* Ba5AgAu2 (space group I4/mcm): ML-DFT (r2SCAN) ε″ (interband, 2 eV) 7.6
* K2Ca2RuRa6 (space group C2/m): ML-DFT (r2SCAN) estimated band gap including spin-orbit coupling 0.01 eV